Estimates for ideal, clean interfaces

Calculations on Pm-3m TmMg(100) covered by Cmcm YGe(001) with ML-predicted r2SCAN+rVV10 yield a work of separation of 2.1 J/m².
Calculations on Fm-3m Pt(111) on Fm-3m Rb2Te(111) with ML-predicted r2SCAN+rVV10 (remark: this method failed a lab check: work of separation) yield a work of separation of 1 J/m².